Neural-network predictions for materials that may not exist.

silver beryllium tin sulfide (Ag2BeSnS4) [I-42m, #121], silver antisite on the tin site by ML-DFT-HSE06 (remark: further charges may be stable) -> (−1/0) thermodynamic transition level above the valence band edge 0.55 eV
barium zinc fluoride (Ba2ZnF6) [I4/mmm, #139], sulfur substituting for fluorine by ML-r2SCAN with HSE06 band edges (remark: further charges may be stable) -> (−1/0) thermodynamic transition level above the valence band edge 2.66 eV